Approximate values from a learned model (not simulated directly):

We ran ML-r2SCAN with HSE06 band edges on N on S's site in Bi2NiS4 (R-3m) (remark: further charges may be stable) and found that its transition level above valence band (0/-1) is 0.20 eV.
We ran ML-r2SCAN with HSE06 band edges on a Se substitutional on As in Be2Si2AsP3 (C2) (remark: further charges may be stable) and found that its transition level above valence band (0/-1) is 2.00 eV.
When a native P interstitial in MgGa2SiP4 (I-4) is calculated with ML-DD-RSH-CAM (remark: further charges may be stable), the transition level above valence band (0/-1) is 1.39 eV.
We ran ML-DD-RSH-CAM on Na on Ba's site in BaF2 (Pnma) (remark: further charges may be stable) and found that its transition level above valence band (0/-1) is 3.29 eV.